Machine-learning estimates for known or invented materials (not first-principles results):

Calculations on an ErBi/In2AsP(001) stack with ML-r2SCAN yield an interface energy of -0.31 J/m².